Estimates, from a fitted model

Each compound, then its ML-estimated Debye temperature Θ_D [K]
Fe15Ir2S15 = 343
Mn5Sn2Ge = 311
Y0.8Dy0.2 = 214
TaNiB (#46) = 502
CaBe13 = 1061
InNbS2 = 242
PtSn3Sr (#107) = 200
Gd5Al5B2 = 328
Ca3Mn1.98Ru0.02O7 = 565
Fe0.8091Ir0.1209Te2 = 292
LuAl10Ir2 = 400
Sm2Si3Fe = 379
Nb0.73Zr0.27 = 226
La3Fe4Pb13 = 154
Li3TbN2 = 570
NaCl3 = 192
BaTl6 = 101
Cs2Pd3Se4 = 126
BaAsPt = 203
NdFeS2O = 302
MnSbTi = 322
Mo5Si0.8B2.2 = 524
TlPd2S2 = 174
MoMg1.8Se0.2 = 356